Every entry in this file is a machine-learned estimate of what the listed functional would return, not a calculated or measured result. Some random noise has been added.

The short answer is that the estimated HSE06 sequential binding energy (energy with which the preformed neutral cluster holds one further neutral interstitial) for an extra Fe atom between lattice sites bound to a cluster of one Se substituted next to a vacancy in Si (Fd-3m) is 3.5 eV.
The estimated HSE06 result for the neutral-state binding energy of an extra Pt atom between lattice sites and a single Cr interstitial side by side in Ge is 1.03 eV.
Estimated HSE06 | substitutional Ca on the Ge site directly beside Al substituting for Si in SiGe | pair binding energy (neutral charge states, negative if unbound) | 1.3 eV
In this work, the cumulative binding energy for a cluster of three N and one Be substituted next to a vacancy in silicon (remark: all defects neutral) at the estimated HSE06 level is about 8.8 eV.
Next is the first-neighbour pair formed by In substituting for Ge and substitutional Mo on the Ge site in Ge, where estimated HSE06 puts the pair binding strength (energy by which the neutral pair lies below its separate neutral constituents) at -0.2 eV.
The estimated HSE06 prediction for the pair dissociation energy (energy needed to split the neutral pair into isolated neutral defects) of Cr at a site normally held by Ge with a single Cu atom replacing Ge as its nearest neighbour in SiGe, ordered as zinc blende (the real alloy is random) is 0.3 eV.
As for a pair of adjacent defects in SiGe, ordered as zinc blende (the real alloy is random) comprising In at a site normally held by Ge and P on the Si sublattice, the pair binding energy (energy of the isolated neutral defects minus that of the neutral pair) with estimated HSE06 comes out at about 1.5 eV.
Estimated HSE06 | the Ru_i defect attached to the MgV cluster in silicon (remark: all defects neutral) | stepwise interstitial binding energy | 3.1 eV
Result for Ag at an interstitial site held at the Te2V cluster in germanium, estimated HSE06 level, neutral-interstitial binding energy: 2.7 eV.
With estimated HSE06, the pair stabilization energy (energy saved by combining two neutral defects into a neutral complex) for the first-neighbour pair formed by Re on a host lattice site and the Zn interstitial in silicon is about 3.3 eV.
For the defect-defect binding energy for interstitial Ni and Ni on a host lattice site on neighbouring sites in silicon (remark: all defects neutral), the estimated HSE06 value is about 2.1 eV.
With estimated HSE06, the binding energy (energy released when two neutral defects form a neutral pair) for the Cd-on-Ge substitution and an interstitial N atom on neighbouring sites in SiGe, ordered as zinc blende (the real alloy is random) is about 1.46 eV.
